All values below are estimates from a machine-learned model of what the named method would give, not calculations or measurements. Some random noise has been added.

Entry for the nearest-neighbour pair of an extra Pt atom between lattice sites and an interstitial Pt atom in germanium: ML-HSE06 binding energy (energy released when two neutral defects form a neutral pair) = 0.70 eV.
The binding energy (energy released when two neutral defects form a neutral pair) for the 1NN complex of one Co atom in an interstitial position with an extra Pd atom between lattice sites in Si (Fd-3m), according to ML-HSE06, is 1.19 eV.
Here the complex binding energy (sum of the two neutral formation energies minus that of the neutral pair) for vanadium at a site normally held by Ge with Ni occupying one Si site as its nearest neighbour in SiGe, ordered as zinc blende (the real alloy is random) is given by ML-HSE06 as about 1.54 eV.
We report the ML-HSE06 pair binding energy (neutral charge states, negative if unbound) for a single Br atom replacing Si directly beside the Li interstitial in SiGe, ordered as zinc blende (the real alloy is random) as 1.03 eV.
System: the O_i defect attached to a complex of one vacancy and one Se on adjoining lattice sites in Ge (Fd-3m); functional: ML-HSE06; trap binding energy (last interstitial only, all species neutral, positive if trapped): 1.8 eV.
ML-HSE06 pair binding energy (energy of the isolated neutral defects minus that of the neutral pair) for silicon with a substitutional Zn atom sitting right next to substitutional Mo on the Si site: 0.31 eV.
At the ML-HSE06 level, the pairing energy (isolated neutral defects minus neutral pair, positive if bound) for the P-on-Si substitution and substitutional Y on the Ge site on neighbouring sites in SiGe (F-43m) is 2.4 eV.
Method: ML-HSE06; property: pair dissociation energy (energy needed to split the neutral pair into isolated neutral defects); structure: a complex of the Zr_Si substitutional defect and substitutional Re on the Si site at nearest-neighbour separation in SiGe (F-43m); value: 0.9 eV.
According to ML-HSE06, the pair binding strength (energy by which the neutral pair lies below its separate neutral constituents) for a complex of Zn occupying one Si site and substitutional Mn on the Si site at nearest-neighbour separation in silicon equals about 0.4 eV.
